CsSc$_3$Al$_3$AsO$_{12}$ [P-1, triclinic] by ML-r2SCAN → electron effective mass 1.50 m_0
RhGa on AlN(000-1) by ML-r²SCAN with HSE06 band edges (remark: this method failed a lab check) → electron Schottky barrier 2.98 eV